Estimates for ideal, clean interfaces

| Formula | Functional | Ideal work of separation [J/m2] |
|---|---|---|
| orthorhombic Rb$_2$ZnCl$_4$(010)/post-perovskite CaPtO$_3$(110) interface | surrogate r2SCAN+rVV10 | 0.78 |